Surrogate-model predictions

We ran ML-r2SCAN+rVV10 on Fd-3m LaRu2(111) on P42/nmc Nb4O5(100) and found that its interface separation energy is 3.58 J m-2.